ML estimates for possibly hypothetical materials (not first-principles results):

ML-r2SCAN+U+rVV10 and HSE06 run on FeNiRbF6 [P312, #149] finished: static dielectric constant ε0 = 5.39
ML-r2SCAN with HSE06's shift run on amorphous Ta26.8Hf2O71.1 (remark: a learned potential made the glass; this method failed a lab check) finished: predicted Tauc gap = 4.67 eV